In place of calculations or measurements, all entries below give a machine-learned model's estimate of what the named method would yield. Some random noise has been added.

The surrogate HSE06 value of the binding energy for a defect pair in bixbyite Sc2O3 with N occupying one O site next to As at a site normally held by O (remark: all defects neutral) is about 0.7 eV.
Applied to the 1NN complex of the B interstitial with the Au interstitial in β-Ga2O3, surrogate HSE06 gives the binding energy (neutral pair relative to its separate neutral parts, positive if bound) as 0.8 eV.
If surrogate HSE06 is used for diamond with an extra Co atom between lattice sites sitting right next to one Sc atom in an interstitial position, the resulting pair binding strength (energy by which the neutral pair lies below its separate neutral constituents) is 4.4 eV.
The defect-defect binding energy for substitutional Nb on the Ti site and one As atom in place of a host O atom on neighbouring sites in anatase TiO2 (remark: all defects neutral), according to surrogate HSE06, is 1.4 eV.
Modelling an interstitial Pt atom and an extra Zn atom between lattice sites on neighbouring sites in BAs (remark: all defects neutral) with surrogate HSE06, one finds that the defect-defect binding energy is about 1.14 eV.
For substitutional P on the N site immediately neighbouring the Hf interstitial in orthorhombic Si2N2O, we find the surrogate HSE06 pair binding energy (neutral charge states, negative if unbound) to be 0.93 eV.
Surrogate HSE06 complex binding energy (sum of the two neutral formation energies minus that of the neutral pair) for the 1NN complex of vanadium substituting for Zr with Ta at an interstitial site in ZrO2 (P21/c): about 3.0 eV.
System: P on the As sublattice paired with Mn on the Al sublattice at nearest-neighbour distance in zinc-blende AlAs; functional: surrogate HSE06; complex binding energy (sum of the two neutral formation energies minus that of the neutral pair): 0.7 eV.
Note on the 1NN complex of one Zn atom in place of a host Sr atom with Be at a site normally held by Ti in tetragonal SrTiO3: binding energy (energy released when two neutral defects form a neutral pair) with surrogate HSE06 is 0.7 eV.
The short answer is that the surrogate HSE06 pair dissociation energy (energy needed to split the neutral pair into isolated neutral defects) for zinc-blende BAs with interstitial Ta sitting right next to interstitial B is 1.5 eV.
If surrogate HSE06 is used for the nearest-neighbour configuration of the Nb_Ga substitutional defect and the Sb monovacancy in zinc-blende GaSb, the resulting association energy (energy released on pairing, with all species neutral) is about 1.7 eV.
We report the surrogate HSE06 binding energy (separated minus paired, all defects neutral) for interstitial Sc directly beside Pt at a site normally held by Zr in zircon, ZrSiO4 as 8.1 eV.
For an extra Au atom between lattice sites and interstitial Sc on neighbouring sites in InP (F-43m), surrogate HSE06 gives the binding energy (drop in energy from two distant neutral defects to one neutral pair) as about 0.9 eV.
The surrogate HSE06 functional places the neutral complex binding energy for rutile SnO2 containing C at a site normally held by O and a single H atom replacing O as nearest neighbours at 0.3 eV.
Our surrogate HSE06 estimate of the neutral-pair binding energy (positive when the pair is more stable than its separate neutral parts) for a single Bi atom replacing Se paired with substitutional Co on the W site at nearest-neighbour distance in bulk 2H-WSe2 is 0.9 eV.
Surrogate HSE06 association energy (energy released on pairing, with all species neutral) for an interstitial vanadium atom adjacent to substitutional Sb on the Ge site in GeO2 (P42/mnm): -0.2 eV.
Applied to the 1NN complex of Ag substituting for La with interstitial Ru in LaAlO3 (R-3c), surrogate HSE06 gives the pair dissociation energy (energy needed to split the neutral pair into isolated neutral defects) as about 4.8 eV.
